Machine-learning estimates for materials that may not exist

When Au vacancy hopping in Sr₄Au₇ in R3̄m (path: the easiest) is calculated with ML-r²SCAN+rVV10 on a learned potential's paths, the migration barrier Em is 0.77 eV.

When Ba diffusing interstitially in barium zirconate in Pm3̄m (ion charge: 2, path: the easiest) is calculated with ML-r²SCAN on a learned potential's paths, the migration barrier Em is 0.79 eV.

We ran ML-r²SCAN on a learned potential's paths on Ta vacancy hopping in ditantalum nitride in P3̄m1 (path: the easiest) and found that its migration barrier Em is 2.55 eV.

When Te vacancy hopping in Na₁₆Sb₃Te₂As in P2₁2₁2 (ion charge: 2, path: the easiest) is calculated with ML-HSE06 on a learned potential's paths, the migration barrier Em is 1.38 eV.

We ran ML-r²SCAN on a learned potential's paths on C diffusing interstitially in LaCoC₂ in Cc (path: the easiest) and found that its migration barrier Em is 1.02 eV.

We ran ML-HSE06 on a learned potential's paths on S diffusing interstitially in CsScS₂ in P6₃/mmc (path: the easiest) and found that its migration barrier Em is 0.43 eV.

We ran ML-r²SCAN on a learned potential's paths on O vacancy hopping in Ba₃Ru₂O₇ in Ccce (path: the easiest) and found that its migration barrier Em is 1.64 eV.

We ran ML-r²SCAN+rVV10 on a learned potential's paths on Sb vacancy hopping in antimony(III) telluride in R3̄m (ion charge: 3, path: the easiest) and found that its migration barrier Em is 1.22 eV.

When N migration by the vacancy mechanism in GaN in F-43m (charge: -3, path: the easiest) is calculated with ML-r²SCAN on a learned potential's paths, the migration barrier Em is 2.93 eV.

When Mg vacancy hopping in magnesium in P6/mmm (path: the easiest) is calculated with ML-r²SCAN on a learned potential's paths, the migration barrier Em is 0.36 eV.

We ran ML-HSE06 on a learned potential's paths on Ag migration by the interstitial mechanism in AgGa3As2Te2 in P-4m2 (charge: 1, path: the easiest) and found that its migration barrier Em is 0.14 eV.

We ran ML-HSE06 on a learned potential's paths on Al migration by the interstitial mechanism in Al6AsP5 in P31m (charge: 3, path: the easiest) and found that its migration barrier Em is 1.26 eV.

We ran ML-HSE06 on a learned potential's paths on H vacancy hopping in C₅H₁₁ClN₄O in P2₁ (ion charge: 2, path: the easiest) and found that its migration barrier Em is 0.53 eV.

When O migration by the vacancy mechanism in SrHfO3 in Pm-3m (charge: -2, path: the easiest) is calculated with ML-r²SCAN on a learned potential's paths, the migration barrier Em is 0.51 eV.

We ran ML-r²SCAN on a learned potential's paths on Mg vacancy hopping in MgPd₅B in P4/mmm (path: the easiest) and found that its migration barrier Em is 2.27 eV.

When O vacancy hopping in BeTiGeO₅ in Pnma (ion charge: -2, path: the easiest) is calculated with ML-r²SCAN on a learned potential's paths, the migration barrier Em is 0.83 eV.

We ran ML-r²SCAN+rVV10 on a learned potential's paths on Te diffusing interstitially in MgZn₇Te₈ in F4̄3m (path: the easiest) and found that its migration barrier Em is 0.15 eV.

We ran ML-r²SCAN on a learned potential's paths on H vacancy hopping in K₄H₇C₉O₁₇ in Amm2 (ion charge: 1, path: the easiest) and found that its migration barrier Em is 0.74 eV.

We ran ML-r²SCAN+rVV10 on a learned potential's paths on Te diffusing interstitially in Mo₂TeSe₃ in P2₁/m (ion charge: 1, path: the easiest) and found that its migration barrier Em is 0.38 eV.

When Lu vacancy hopping in lutetium orthovanadate in I4₁/amd (ion charge: 3, path: the easiest) is calculated with ML-HSE06 on a learned potential's paths, the migration barrier Em is 2.35 eV.

When Rb vacancy hopping in rubidium cadmium fluoride in Pm3̄m (ion charge: 1, path: the easiest) is calculated with ML-r²SCAN on a learned potential's paths, the migration barrier Em is 1.49 eV.

When O vacancy hopping in iron metagermanate in R3̄ (ion charge: -2, path: the easiest) is calculated with ML-r²SCAN+U on a learned potential's paths, the migration barrier Em is 0.90 eV.

When P vacancy hopping in manganese tetraphosphide in C2/c (path: the easiest) is calculated with ML-r²SCAN on a learned potential's paths, the migration barrier Em is 1.11 eV.

We ran ML-r²SCAN+rVV10 on a learned potential's paths on Be migration by the interstitial mechanism in Be8Te7Se in F-43m (charge: 2, path: the easiest) and found that its migration barrier Em is 0.42 eV.